Estimates from a network trained on simulations for real and hypothetical materials (not first-principles results):

Ti$_8$CoCu$_3$ (space group P4/mmm, tetragonal)
functional: ML-DFT (r2SCAN)
elastic stiffness C33: 174 GPa

La$_2$Ni$_2$Sb$_3$P (space group P$\bar{6}$m2, hexagonal)
functional: ML-DFT (r2SCAN)
elastic stiffness C33: 136 GPa

V$_6$Ir$_5$Al (space group Immm, orthorhombic)
functional: ML-DFT (r2SCAN)
elastic stiffness C33: 400 GPa

YScTi2Ga2 (space group P4mm)
functional: ML-DFT (r2SCAN)
elastic stiffness C33: 161 GPa

YPdCuGe$_2$ (space group I$\bar{4}$m2, tetragonal)
functional: ML-DFT (r2SCAN)
elastic stiffness C33: 188 GPa

ScY$_2$Ir$_3$ (space group P4/mmm, tetragonal)
functional: ML-DFT (r2SCAN)
elastic stiffness C33: 213 GPa

Sr$_6$Sc$_2$As$_3$P$_3$ (space group P2$_1$/c, monoclinic)
functional: ML-r2SCAN+rVV10
elastic stiffness C33: 73 GPa

La$_4$CN (space group P2/m, monoclinic)
functional: ML-DFT (r2SCAN)
elastic stiffness C33: 71 GPa